Machine-learning estimates, not calculations

Q: What does ML-r2SCAN+rVV10 give for R3m InSe(0001) on Imma Ca3GeO(110)?
A: The work of separation is 0.72 J m-2.

Q: What does ML-r2SCAN+rVV10 give for the NiAl(111)/CuGaSe<sub>2</sub>(110) interface (remark: this method failed a lab check: work of separation)?
A: The work of separation is 1.7 J m-2.

Task: estimate the ML-r2SCAN+rVV10 result for P6/mmm CoSn(20-21) on P-3m1 SrZn2As2(10-11) (remark: this method failed a lab check: work of separation).
Answer: work of separation 1.08 J m-2

Q: What does ML-r2SCAN+rVV10 give for the Al(100)/PbCl<sub>2</sub>(001) interface (remark: this method failed a lab check: work of separation)?
A: The work of separation is 0.42 J m-2.

Q: What does ML-r2SCAN+rVV10 give for the VTc(110)/PbBrF(001) interface (remark: this method failed a lab check: work of separation)?
A: The work of separation is 0.99 J m-2.

Task: estimate the ML-r2SCAN+rVV10 result for the Sb<sub>2</sub>Te(0001)/Ba<sub>3</sub>V<sub>2</sub>O<sub>8</sub>(0001) interface (remark: this method failed a lab check: work of separation).
Answer: work of separation 0.23 J m-2

Q: What does ML-r2SCAN+rVV10 give for Cu(111) on Mo-terminated MoB<sub>2</sub>(0001) (remark: this method has passed no lab check, and failed one on pairs that react)?
A: The work of separation is 3.97 J m-2.

Q: What does ML-r2SCAN+rVV10 give for the Hf<sub>5</sub>Si<sub>3</sub>(0001)/HoHg(111) interface?
A: The work of separation is 2.9 J m-2.

Task: estimate the ML-r2SCAN+rVV10 result for the Ta(100)/Ti<sub>4</sub>O<sub>5</sub>(101) interface.
Answer: work of separation 3.66 J m-2

Q: What does ML-r2SCAN+rVV10 give for I41md TaAs(103) on Fmmm Rb2P3(111) (remark: this method failed a lab check: work of separation)?
A: The work of separation is 0.77 J m-2.

Q: What does ML-r2SCAN+rVV10 give for the NiMnSb(111)/cubic ZrO<sub>2</sub>(111) interface (remark: this method failed a lab check: work of separation)?
A: The work of separation is 1.49 J m-2.

Task: estimate the ML-r2SCAN+rVV10 result for Fddd TiSi2(001) on Fm-3m LaS(100).
Answer: work of separation 1.88 J m-2

Q: What does ML-r2SCAN+rVV10 give for Ce(001) on W<sub>2</sub>B(101) (remark: this method has passed no lab check, and failed one on pairs that react)?
A: The work of separation is 3.88 J m-2.

Task: estimate the ML-r2SCAN+rVV10 result for the Nb<sub>4</sub>AlC<sub>3</sub>(0001)/Ni(111) interface.
Answer: work of separation 5.02 J m-2

Q: What does ML-r2SCAN+rVV10 give for the Tb(10-11)/β-W(110) interface?
A: The work of separation is 3.99 J m-2.

Task: estimate the ML-r2SCAN+rVV10 result for Fe(110) on Li<sub>2</sub>CO<sub>3</sub>(001) (remark: this method failed a lab check: a work of adhesion's change between two substrates).
Answer: work of separation 0.56 J m-2